Ca2ZrNbO6 (P21/c), (100) surface | ML-r2SCAN+rVV10 | work function φ: 2.86 eV
Cd2HgS5Zn2 (No. 119) | ML-DFT-r2SCAN | lattice contribution to the thermal conductivity at room temperature (directional average, single isotope per element, r2SCAN + BTE): 2.32 W/m·K
Ba4Mo2N8RaSr (No. 4), Ra vacancy migration, ion charge: 2, path: the easiest | ML-HSE06 on a learned potential's paths | activation energy for migration: 1.59 eV
(01-15)-oriented Gd2MgO2Se2 surface (No. 166) | ML-r2SCAN+rVV10 | E_vac − E_VBM: 5.19 eV
trirutile ZnSb2O6(100)/tetragonal CuInS2(110) heterojunction | ML-r2SCAN+rVV10 with HSE06 band edges | ΔEv (film relative to the substrate): -2.45 eV
(100)-oriented BBO surface (No. 82) | ML-DFT-r2SCAN | E_vac − E_VBM: 5.89 eV
amorphous Al2O3-La2O3-ZrO2-HfO2 (molar ratio 29.6:18.5:29.6:22.2) | ML-r2SCAN+rVV10 (remark: a learned potential made the glass) | energy of formation from the elements: -3.56 eV atom⁻¹
amorphous SiO2-ZrO2-TiO2 (23 mol% ZrO2 and 14 mol% TiO2, balance SiO2) | ML-DFT-r2SCAN (remark: a learned potential made the glass) | low-frequency dielectric constant: 7.46